Machine-learning estimates for known or invented materials:

formula	space group	functional	remark	result
BaZr0.5Ti0.5O3/PbHf0.5Ti0.5O3, pseudomorphic on Sr0.5Ca0.5Zr0.75Ti0.25O3(001)	-	an ML model of a dielectric-dependent hybrid + SOC	this method failed a lab check	valence band offset of BaZr0.5Ti0.5O3 with respect to PbHf0.5Ti0.5O3 -1.1 eV
crystalline PtNb/amorphous Al2O3, with 7 O/nm² at the interface	-	ML-r²SCAN	a learned potential made the glass; this method failed a lab check	effective workfunction Φ_eff 5.1 eV
(211)-oriented Ag2O surface	Pn-3m, No. 224	an ML model of the study of adsorption in HSE06+D4 (starting from r2SCAN's structures)	-	CO adsorption energy (HSE06+D4) -1.2 eV
In2MnSe3S	P1, No. 1	ML-r2SCAN+rVV10	-	electron band mass 0.24 mₑ
a-Ge–Ta–La–O–N (22.4 at.% Ge, 9.2 at.% Ta, 3.9 at.% La, 45.8 at.% O and 18.7 at.% N)	-	an ML model of a learned potential	-	mass density 5.4 g/cm^3
β-Al1.5Ga0.5O3/β-AlGaO3 on β-Al0.5Ga1.5O3(001)	-	an ML model of a dielectric-dependent hybrid + SOC	this method failed a lab check	conduction band offset of β-AlGaO3 with respect to β-Al1.5Ga0.5O3 -0.4 eV
Mo2Cs2O7	P-1, No. 2	ML-r²SCAN	without LO-TO splitting	top zone-centre optical mode 956 cm^-1
amorphous Al66Zr18Sc16 oxynitride with 23% N	-	ML-r2SCAN+rVV10	a learned potential made the glass	modulus of elasticity 156 GPa